compound, space group, system, theory, remark, result
amorphous P0.5Dy0.5O1.09N0.27 on GaAs, -, -, ML-r2SCAN with hybrid band edges, a learned potential made the glass; this method failed a lab check; 4f levels left out, electron barrier 2.68 eV
Sc₃Ti₂Cu₅Te₁₀, Pm, "(121̄) face, from the bulk band edges", ML-HSE06, -, ionization potential 4.89 eV
NiAl(110) on Ta2O5(111) (B-type pentoxide structure), -, -, ML-r2SCAN+rVV10 with HSE06 band edges, -, electron barrier 0.85 eV
YNi₃/AlP(110) stack, -, -, ML-r²SCAN, -, interface energy 0.03 J/m²
Au₂Bi/GaAs(110) stack, -, -, ML-r²SCAN, -, interface energy 0.56 J/m²
Sr₁₀Mn₂Ni₅H₁₂O₂₇, P321, at a temperature of 300 K, ML-r2SCAN+U, -, isotopically pure lattice thermal conductivity 1.58 W/(m K)
"CrBr₃(0001)/InAs(110) heterojunction, coincidence cell 3", -, -, ML-r2SCAN+rVV10 with HSE06 band edges, -, valence offset (film less substrate) -2.16 eV
Y₄C₅(100)/CsCl(110) stack, -, -, ML-r2SCAN+rVV10 with HSE06 band edges, this method failed a lab check, electron barrier 1.38 eV
InGaSe₃, P3m1, -, ML-evGW0, -, predicted band gap 1.50 eV
amorphous 70B₂O₃-16Nb₂O₅-14Ta₂O₅ (mol%), -, -, ML-r2SCAN+rVV10, a learned potential made the glass, density 3.41 g/cm³
Fm-3m Al(100) on I4/mmm PbF4(001), -, -, ML-r2SCAN+rVV10 with HSE06 band edges, this method failed a lab check, electron barrier -0.13 eV
β-Al0.75Ga1.25O3/β-Al1.25In0.5Ga0.25O3 on β-Al0.5In0.5GaO3(001), -, -, an ML model of a dielectric-dependent hybrid + spin-orbit coupling, this method failed a lab check, electron barrier from the first layer into the second -0.05 eV